Estimates for ideal, clean interfaces

{"compound": "TlBiS2(10-14) [R-3m]/Mg3Sb2(0001) [P-3m1] junction", "method": "ML-r²SCAN+rVV10", "W_sep [J m-2]": 1.03}
{"compound": "Hf(0001)/B2O3(01−11) (trigonal boria type) stack", "method": "ML-r²SCAN+rVV10", "remark": "this method failed a lab check: a work of adhesion's change between two substrates", "W_sep [J m-2]": 1.21}
{"compound": "NaMgAs(101) [P4/nmm]/Sr2In2O5(100) [Ima2] junction", "method": "ML-r²SCAN+rVV10", "W_sep [J m-2]": 2.62}
{"compound": "YH2(111) [Fm-3m]/BaAg5(10-10) [P6/mmm] junction", "method": "ML-r²SCAN+rVV10", "W_sep [J m-2]": 1.29}
{"compound": "Pm-3m LaSn3(100) on P63mc CdSe(10-10)", "method": "ML-r²SCAN+rVV10", "remark": "this method failed a lab check: work of separation", "W_sep [J m-2]": 1}
{"compound": "P-3m1 Ni2In3(01-11) on Pbcn FeAl3Si2(001)", "method": "ML-r²SCAN+rVV10", "W_sep [J m-2]": 2.41}
{"compound": "CdSe(10-10) [P63mc]/MoS2(0001) [R3m] junction", "method": "ML-r²SCAN+rVV10", "W_sep [J m-2]": 0.26}
{"compound": "CaAg(001) [Cmcm]/Ti2C(100) [Fd-3m] junction", "method": "ML-r²SCAN+rVV10", "W_sep [J m-2]": 1.81}
{"compound": "SiC(110) [F-43m]/Ba2PbO4(001) [I4/mmm] junction", "method": "ML-r²SCAN+rVV10", "W_sep [J m-2]": 2.69}
{"compound": "ZrW2(110) [Fd-3m]/BaS(100) [Fm-3m] junction", "method": "ML-r²SCAN+rVV10", "remark": "this method failed a lab check: work of separation", "W_sep [J m-2]": 1.68}
{"compound": "Bi2TeO6(110) [Cmce]/CuGaO2(01-12) [R-3m] junction", "method": "ML-r²SCAN+rVV10", "W_sep [J m-2]": 0.95}
{"compound": "La4Ti3O12(01-12) [R-3]/InSe(0001) [R3m] junction", "method": "ML-r²SCAN+rVV10", "W_sep [J m-2]": 0.35}
{"compound": "LaAsTe(100) [Pnma]/PbTiO3(100) [P4mm] junction", "method": "ML-r²SCAN+rVV10", "W_sep [J m-2]": 1.38}
{"compound": "P63/mmc Ru(10-11) on Pm-3m PdCu3(100)", "method": "ML-r²SCAN+rVV10", "W_sep [J m-2]": 4.33}
{"compound": "ZrB2(0001) [P6/mmm]/MoP(10-11) [P-6m2] junction", "method": "ML-r²SCAN+rVV10", "W_sep [J m-2]": 4.58}
{"compound": "TbHg(111) [Pm-3m]/YGe(111) [Cmcm] junction", "method": "ML-r²SCAN+rVV10", "W_sep [J m-2]": 2.02}
{"compound": "YOF(0001) [R-3m]/BeSe(110) [F-43m] junction", "method": "ML-r²SCAN+rVV10", "W_sep [J m-2]": 0.52}
{"compound": "Sn(100)/Bi2O3(−101) (bismite type) stack", "method": "ML-r²SCAN+rVV10", "remark": "this method failed a lab check: a work of adhesion's change between two substrates", "W_sep [J m-2]": 0.6}
{"compound": "P-6m2 WC(10-10) on Pn-3m Ag2O(110)", "method": "ML-r²SCAN+rVV10", "remark": "this method failed a lab check: work of separation", "W_sep [J m-2]": 1.48}
{"compound": "ZnGeP2(100) [I-42d]/NaCl(100) [Fm-3m] junction", "method": "ML-r²SCAN+rVV10", "W_sep [J m-2]": 0.25}
{"compound": "YNi2(111) [Fd-3m]/PbS(100) [Fm-3m] junction", "method": "ML-r²SCAN+rVV10", "remark": "this method failed a lab check: work of separation", "W_sep [J m-2]": 2.31}
{"compound": "ZrB2(0001) [P6/mmm]/Zr(0001) [P63/mmc] junction", "method": "ML-r²SCAN+rVV10", "W_sep [J m-2]": 8.02}
{"compound": "RuAl(100) [Pm-3m]/Nb3B2(100) [P4/mbm] junction", "method": "ML-r²SCAN+rVV10", "W_sep [J m-2]": 5.7}
{"compound": "P63/mmc NbSe2(0001) on P63/mmc InGaO3(10-10)", "method": "ML-r²SCAN+rVV10", "remark": "this method failed a lab check: work of separation", "W_sep [J m-2]": 0.39}
{"compound": "NbAs2(001) [C2/m]/GeS(100) [Pnma] junction", "method": "ML-r²SCAN+rVV10", "remark": "this method failed a lab check: work of separation", "W_sep [J m-2]": 1.75}
{"compound": "Si(100) [Fd-3m]/RbI(110) [Fm-3m] junction", "method": "ML-r²SCAN+rVV10", "W_sep [J m-2]": 0.37}
{"compound": "PdCoO2(01-15) [R-3m]/AlInP2(100) [P-4m2] [zincblende (110)] junction", "method": "ML-r²SCAN+rVV10", "remark": "this method failed a lab check: work of separation", "W_sep [J m-2]": 1.94}
{"compound": "I4/mmm Hf3Te2(001) on Fd-3m LuRh2(111)", "method": "ML-r²SCAN+rVV10", "W_sep [J m-2]": 1.38}
{"compound": "Ag(111) [Fm-3m]/K2SO4(100) [Pnma] junction", "method": "ML-r²SCAN+rVV10", "remark": "this method failed a lab check: work of separation", "W_sep [J m-2]": 0.25}
{"compound": "P-6m2 NbN(10-11) on F-43m ZnSe(110)", "method": "ML-r²SCAN+rVV10", "remark": "this method failed a lab check: work of separation", "W_sep [J m-2]": 2.12}
{"compound": "Si2N2O(110) [Cmc21]/SnSe(100) [Pnma] junction", "method": "ML-r²SCAN+rVV10", "W_sep [J m-2]": 1.06}
{"compound": "YZn(110) [Pm-3m]/LuRh2(100) [Fd-3m] junction", "method": "ML-r²SCAN+rVV10", "W_sep [J m-2]": 3.64}